| Formula | Method | Remark | Electron barrier from the first layer into the second [eV] |
|---|---|---|---|
| InAs/InAlSb (In content 68.75%), (001) orientation, at the in-plane lattice constant of InAs0.625P0.375 | ML-HSE06+SOC | this method failed a lab check | 1.0 |
| GaAsSb (Sb content 31.25%)/InAlP (In content 12.5%), (110) orientation, at the in-plane lattice constant of Zn0.25Mg0.75S | ML-HSE06+SOC | this method failed a lab check | -0.1 |
| Ge/AlAsSb (Sb content 31.25%), (001) orientation, at the in-plane lattice constant of Si | ML-HSE06+SOC | this method failed a lab check | -0.3 |
| In0.4375Ga0.5625As/In0.25Al0.75As0.5Sb0.5 on InAs(001) | ML-HSE06+SOC | this method failed a lab check | 1.1 |